# Machine-learning estimates for known or invented materials

ML-r²SCAN with HSE06's shift predicts that amorphous silicon zirconium strontium oxide (Zr/(Si+Zr+Sr) = 0.42, Sr/(Si+Zr+Sr) = 0.07) (remark: a learned potential made the glass; this method failed a lab check) has a predicted Tauc-plot optical bandgap of 5.67 eV.